ML estimates for known or invented materials (not simulated directly)

## SrK2O4 (I41/a)
ML-r²SCAN results
electronic part of the relative permittivity (ε$_{el}$): 2.76